Machine-learning estimates, not calculations

hexagonal Be(10-11)/orthorhombic Pt2Ge3(001) interface by surrogate r²SCAN+rVV10 -> work of separation per unit area 2.44 J/m²
Pm-3m PrCd(111) on P41212 Ti5Si4(001) by surrogate r²SCAN+rVV10 -> work of separation per unit area 2.62 J/m²